Q: What does ML-r²SCAN give for LaHfP2 [R-3m]?
A: The elastic shear modulus is 68 GPa.

Q: What does ML-r²SCAN give for trigonal Th2PuO6 [P-3m1]?
A: The elastic shear modulus is 88 GPa.

Task: estimate the ML-r²SCAN result for orthorhombic Sc2AuSi [Amm2].
Answer: elastic shear modulus 56 GPa

Q: What does ML-r²SCAN give for trigonal Lu6Ti3C8 [P-31m]?
A: The elastic shear modulus is 87 GPa.

Task: estimate the ML-r²SCAN result for orthorhombic TaNbGe2Pd12 [Pmmn].
Answer: elastic shear modulus 68 GPa

Q: What does ML-r2SCAN+U give for MgNi2CoO6 [R3]?
A: The elastic shear modulus is 107 GPa.

Q: What does ML-r²SCAN give for orthorhombic Ba2Mg10H [Pccm]?
A: The elastic shear modulus is 16.4 GPa.

Q: What does ML-r2SCAN+U give for triclinic NiV2(PO4)3 [P-1]?
A: The elastic shear modulus is 62 GPa.

Task: estimate the ML-r²SCAN result for Cs10Al2Ag5B3P10 [P-1].
Answer: elastic shear modulus 8.3 GPa

Task: estimate the ML-r2SCAN+U result for orthorhombic Ba6Ca2MnHfMo2O18 [Immm].
Answer: elastic shear modulus 78 GPa

Q: What does ML-r2SCAN+rVV10 give for rhombohedral Y3U3HfTe8 [R-3m]?
A: The elastic shear modulus is 29.4 GPa.

Task: estimate the ML-PBEsol result for PrCd3 [Fm-3m].
Answer: elastic shear modulus 23.9 GPa